Estimated by a model fitted to DFT

β-Ga2O3, diffusion of interstitial helium, q=0 by ML-predicted HSE06 -> migration barrier 0.44 eV
4H-SiC, silicon-vacancy-assisted migration of silicon-site bismuth, q=+3 by surrogate r2SCAN -> migration barrier 6.53 eV
monoclinic HfO2, diffusion of interstitial tellurium, q=-2 by ML-estimated HSE06 -> migration barrier 1.89 eV